Estimates for ideal, clean interfaces

Hf (10$\bar{1}$0) on a CuSe$_2$ (010) substrate; estimated r2SCAN+rVV10; work of separation: 4.33 J/m²
CaMg$_2$As$_2$ (0001) on a ZnTiO$_3$ (0001) substrate; estimated r2SCAN+rVV10; work of separation: 1.48 J/m²
CuS$_2$ (100) on a CuInS$_2$ (110) substrate; estimated r2SCAN+rVV10 (remark: this method failed a lab check: work of separation); work of separation: 0.49 J/m²
Ag(111) on GaPO4(01−12) (berlinite structure); estimated r2SCAN+rVV10 (remark: this method failed a lab check: a work of adhesion's change between two substrates); work of separation: 0.39 J/m²